Estimated by a model fitted to DFT

Pa-3 PtAs2(100) on F-43m VFeSb(100) | ML-predicted r2SCAN+rVV10 | W_sep: 2.89 J m-2
tetragonal MoO2 (001) with a WC (11-20) overlayer | ML-predicted r2SCAN+rVV10 | W_sep: 3.72 J m-2
ZnP2 (001) with a Li (100) overlayer | ML-predicted r2SCAN+rVV10 (remark: this method failed a lab check: work of separation) | W_sep: 1.64 J m-2
Ba5Ta4O15 (0001) with a MoN (11-20) overlayer | ML-predicted r2SCAN+rVV10 (remark: this method failed a lab check: work of separation) | W_sep: 1.59 J m-2